Ac2ZnMnO6 in C2/m, (001) surface, from the bulk band edges by ML-r2SCAN+U => ionization potential (IP) 4.71 eV
Rh6Tl2Se6S5 in P21212, #18 by ML-HSE06 hybrid DFT => predicted E_gap 0.76 eV
Sr2GeO4 (strontium orthogermanate) in Fddd, #70 by ML-r2SCAN meta-GGA => κ_L (avg., isotopically pure, 300 K, r2SCAN-BTE) 5.3 W/(m·K)
LaSb3Te6 in Cm, #8, native lanthanum interstitial (La_i), at the allowed chemical potentials that minimize its formation energy by ML-r2SCAN+rVV10 with HSE06 band edges (remark: further charges may be stable) => formation energy with the Fermi level at midgap 2.66 eV